Properties predicted by machine learning for possibly hypothetical materials (not calculations)

| compound | space group | system | theory | formation energy [eV] |
|---|---|---|---|---|
| lanthanum praseodymium ruthenium oxide LaPr3Ru4O12 | Im-3 | neutral oxygen-site vacancy, O-rich regime | ML-r2SCAN | 4.19 |